These calculated values have been blurred a little, so none is exact

wurtzite AlN [P63mc], C on N's site next to O on N's site by approximate HSE06 -> binding energy (positive if they attract) (C_N(0) + O_N(+1) → C_N–O_N(+1)) 0.39 eV
alpha-Al₂O₃ [R3̄c, No. 167], pair made of F on the O site and N on the O site by approximate HSE06 (remark: F_O–N_O(+4) may not be converged; the host may rearrange around F_O–N_O(+4)) -> transition level above valence band (+4/+3) 0.18 eV
fluorite-type CaF₂, migration of the As interstitial, -1 charge state by approximate r2SCAN -> migration barrier (within the (1 1 1) plane) 0.24 eV
2H-WS2 [P63/mmc], vacancy of W next to a vacancy of W by approximate HSE06 -> binding energy (positive if they attract) (v_W(0) + v_W(0) → v_W–v_W(0)) 2.65 eV
h-BN, pair made of Al on the B site and O on the N site by approximate HSE06 -> binding energy (positive if they attract) (Al_B(0) + O_N(+1) → Al_B–O_N(+1)) 1.56 eV
β-Ga2O3 [C2/m], Fe on Ga's site next to In on Ga's site by approximate HSE06 -> binding energy (positive if they attract) (Fe_Ga(0) + In_Ga(0) → Fe_Ga–In_Ga(0)) 0 eV
monoclinic ZrO₂, pair made of Si on the Zr site and Ta on the Zr site by approximate HSE06 -> transition level above valence band (+1/-1) 4.46 eV
fluorite-type NiSi₂, vacancy-mediated Mo diffusion on the Ni sublattice by approximate r2SCAN (remark: In r2SCAN the search met a form with two or more host atoms on other elements' sites, 2.7 eV under the path's top; The r2SCAN search in 96 sites also met a path whose top is at only about 2.5 eV) -> migration barrier (in all three dimensions) 3.54 eV
diamond cubic Si [Fd-3m], B on Si's site next to interstitial F by approximate HSE06 -> binding energy (positive if they attract) (B_Si(-1) + F_i(+1) → B_Si–F_i(0)) 0.64 eV
cuprite Cu₂O, pair made of Mg on the Cu site and an interstitial H atom by approximate HSE06 (remark: the host may rearrange around Mg_Cu–H_i(+1)) -> binding energy (positive if they attract) (Mg_Cu(+1) + H_i(0) → Mg_Cu–H_i(+1)) 0.67 eV
cubic diamond (C), pair made of a S substitutional and a Sn substitutional by approximate HSE06 (remark: S_C–Sn_C(-1) has rearranged away from the named sites; the host may rearrange around S_C–Sn_C(-1); S_C–Sn_C(-1) may not be converged; S_C–Sn_C(-2) has rearranged away from the named sites; the host may rearrange around S_C–Sn_C(-2); S_C–Sn_C(-2) may not be converged) -> transition level above valence band (-1/-2) 4.84 eV
rhombohedral LaAlO₃, pair made of Mg on the Al site and Sr on the La site by approximate HSE06 -> transition level above valence band (0/-2) 0.51 eV
garnet Y₃Al₅O₁₂, migration of the In interstitial, +3 charge state by approximate r2SCAN -> migration barrier (in all three dimensions) 0.82 eV
alpha-quartz GeO2 [P3121], Si on Ge's site next to Y on Ge's site by approximate HSE06 (remark: Si_Ge–Y_Ge can rearrange into a lower defect) -> transition level above valence band (0/-1) 1.62 eV
cubic Sc₂O₃, pair made of Zr on the Sc site and a vacancy on the O sublattice by approximate HSE06 -> binding energy (positive if they attract) (Fermi level at mid-gap) -0.83 eV
4H-SiC, migration of the In interstitial, +1 charge state by approximate r2SCAN -> migration barrier (within the (0 0 1) plane) 2.59 eV